Q: What does ML-HSE06+SOC give for the interface of Zn0.5625Mg0.4375S0.125Se0.875 with Al0.5625In0.4375As on GaSb(001)?
A: The predicted Eg(In0.4375Al0.5625As) is 1.12 eV.